Note: every value here is a machine-learned estimate of the named method's result; none was calculated or measured. Some random noise has been added.

The value we adopt for the ML-predicted HSE06 total binding energy (energy released on assembling the neutral cluster from isolated neutral defects) of a vacant site bordered by one B and three Ge in substitutional positions in silicon is 1.9 eV.
The neutral-pair binding energy obtained with ML-predicted HSE06 for SiGe (F-43m) with Cd on the Ge sublattice sitting right next to a single Zr atom replacing Ge is 1.39 eV.
Q: What is the ML-predicted HSE06 total vacancy-dopant binding energy for the Sn2V cluster in germanium (remark: all defects neutral)? A: about 1.0 eV.
Modelling one Ti atom in an interstitial position bound to a dopant-vacancy complex of composition Sn3V in silicon (remark: all defects neutral) with ML-predicted HSE06, one finds that the stepwise interstitial binding energy is 2.17 eV.
Based on ML-predicted HSE06, the neutral-pair binding energy (positive when the pair is more stable than its separate neutral parts) for the Cu-on-Ge substitution as a nearest neighbour of the C_i defect in SiGe, ordered as zinc blende (the real alloy is random) is estimated at 1.79 eV.
For substitutional Fe on the Ge site with a single Pt interstitial as its nearest neighbour in germanium, the neutral-pair binding energy at the ML-predicted HSE06 level of theory is about 1.54 eV.
The ML-predicted HSE06 neutral-pair binding energy (positive when the pair is more stable than its separate neutral parts) for the 1NN complex of one Sn atom in place of a host Si atom with W on the Si sublattice in SiGe, ordered as zinc blende (the real alloy is random) is 0.33 eV.
Next is Si containing interstitial N attached to the dopant-decorated vacancy Al2V (remark: all defects neutral), where ML-predicted HSE06 puts the interstitial-to-cluster binding energy at about 4.9 eV.
For the first-neighbour pair formed by an interstitial Au atom and Nb at an interstitial site in silicon, we find the ML-predicted HSE06 binding energy (drop in energy from two distant neutral defects to one neutral pair) to be about 1.1 eV.
